Estimates, from a fitted model

For each compound: ML-estimated formation enthalpy [eV/atom]; ML-estimated shear modulus [GPa]; ML-estimated atomic volume Ω [Å³]; ML-estimated bulk modulus [GPa]
AlMn3I6Br3: -0.93 6.2 35.4 13.7
Y2Se3: -2.14 25.8 27.8 55
intermetallic Mg4Sn: -0.16 17.6 23.1 40.4
cesium mercury nitride CsHgN (F-43m): 0.05 11.6 27.9 27.6
Pt2SeGa: -0.51 31.4 17.47 114
cesium lithium ruthenium oxide Cs0.8Li0.2Ru4O8 (I4/m): -1.25 48.7 12.31 140
intermetallic LaAl0.14Ni4.86: -0.27 60 14.39 137
barium chloride Ba3Cl4: -2.55 10.9 33.3 27.5